Machine-learning estimates, not calculations

Formula; Method; Work of separation [J/m²]
hexagonal Hf2S (10-12) on top of tetragonal Ti5Se4 (110); ML-predicted r²SCAN+rVV10; 2.2
rock-salt LiF (100) on top of cubic CsPbBr3 (100); ML-predicted r²SCAN+rVV10; 0.3